# Output of a DFT surrogate for materials that may not exist (not simulated directly)

| crystal | space group | method | result |
|---|---|---|---|
| V4Fe2GeN | P3 | ML-r²SCAN | predicted band gap with SOC 0.0 eV |
| monoclinic Ba2Mg(OH)6 | P2_1/c | ML-HSE06 | refractive index 1.7 |